These calculated values have been blurred a little, so none is exact

approximate HSE06 run on BN (space group P63/mmc), P migration by the interstitial mechanism, hexagonal, charge +1, unpaired electrons: 2 finished: migration barrier within the (0 0 1) plane = 0.44 eV
approximate r2SCAN run on fluorite-type calcium fluoride (space group Fm-3m), diffusion of interstitial Au, charge state +1 finished: 3D migration barrier = 0.98 eV
approximate r2SCAN run on rutile titanium dioxide (space group P42/mnm), vacancy-assisted diffusion of substitutional Hf on Ti sites, charge state -4 finished: barrier to migration in the [0 0 1] direction = 2.45 eV
approximate HSE06 run on bixbyite scandium oxide (space group Ia-3), diffusion of interstitial As, charge state -1 finished: 3D migration barrier = 0.73 eV